Properties predicted by machine learning for possibly hypothetical materials (not first-principles results)

Si₆₄C (Cmm2), Si/C site exchange, charge: 0 / ML-r2SCAN / energy cost of swapping two nearby atoms: 0.47 eV
RhPtInSb (Pmn2₁), In/Rh site exchange, charge: 0 / ML-r2SCAN / energy cost of swapping two nearby atoms: 2.23 eV
Na₂RuO₄ (Fddd), Ru/Na site exchange, charge: 0 / ML-r2SCAN+U / energy cost of swapping two nearby atoms: 3.16 eV
CuVMn (Cmcm), Cu and V on each other's sites, charge: 0 / ML-r2SCAN / energy cost of swapping two nearby atoms: 0.34 eV